Values estimated by a neural network for real and hypothetical materials:

At the ML-r2SCAN level, tetragonal YVPd14 intermetallic (P4/mmm) shows a states at the Fermi level of 1.05 per eV per atom.